Formula; Symmetry; Theory; ΔE_f [eV atom⁻¹]
Tl₂B₇N; Pma2, #28; ML-DFT-LDA; -0.2
Cs3Rb3LiRhF10; C2/c; ML-r2SCAN+rVV10; -2.8
V₄TlZnC₂; Immm, #71; ML-DFT (r2SCAN); -0.3
Bi₁₂ScO₂₀; I23, #197; ML-DFT (r2SCAN); -1.4